ML estimates for possibly hypothetical materials (not simulated directly)

At the ML-r2SCAN+rVV10 level, trigonal CaInAs (calcium indium arsenide) in P3m1 shows a hole eff. mass (ab plane) of 0.65 m_0.
According to ML-r2SCAN, TlLa(VO4)2 in P-3m1 has a hole eff. mass (ab plane) of 2.43 m_0.